{"compound": "Rb₂ZrAs₂O₆", "space_group": "P-3m1, trigonal", "method": "ML-r2SCAN", "conduction-band effective mass [m_0]": 1.19}
{"compound": "Zr₂VGa", "space_group": "P4/mmm, tetragonal", "method": "ML-r2SCAN", "Drude plasma energy ħΩ_p [eV]": 2.64}
{"compound": "Ge₀.₂₂As₀.₃₂Sb₀.₁₇Te₀.₂₉ glass", "method": "ML-r²SCAN+rVV10", "remark": "a learned potential made the glass", "modulus of elasticity [GPa]": 28.6}
{"compound": "FrGd₂DyOF₈", "space_group": "P-1, triclinic", "method": "ML-r2SCAN", "remark": "4f levels left out", "estimated VBM–CBM gap [eV]": 5.10}
{"compound": "MgO(110)–Ni(001) interface", "method": "ML-r²SCAN+rVV10 with HSE06 band edges", "electron injection barrier [eV]": 3.13}
{"compound": "ZnWO₄(010)–Cu₃Au(111) interface", "method": "ML-r²SCAN+rVV10 with HSE06 band edges", "electron injection barrier [eV]": 0.77}
{"compound": "K3MnN3", "space_group": "C2/m", "method": "ML-r²SCANh", "remark": "without LO-TO splitting", "highest phonon wavenumber at q = 0 (without LO–TO splitting) [cm-1]": 940}
{"compound": "BaZn₂In", "space_group": "R-3m, rhombohedral", "method": "ML-r2SCAN", "estimated VBM–CBM gap [eV]": 0.00}
{"compound": "Gd2ZrO5", "space_group": "Cmcm", "method": "ML-HSE06", "ΔEf [eV atom⁻¹]": -3.59}
{"compound": "Au₃Zr in contact with Al₂O₃", "method": "ML-r2SCAN", "remark": "a learned potential made the glass; this method failed a lab check", "effective work function of the metal on the dielectric [eV]": 4.31}
{"compound": "Cr2Rh2Cu15", "space_group": "R-3m", "system": "Cu and Rh on each other's sites, charge: 0", "method": "ML-r2SCAN", "E_f (close antisite pair) [eV]": -0.15}
{"compound": "Bi₃AsO₆", "space_group": "P2₁, monoclinic", "system": "(001) surface", "method": "ML-r²SCAN+rVV10", "VBM depth below vacuum [eV]": 5.53}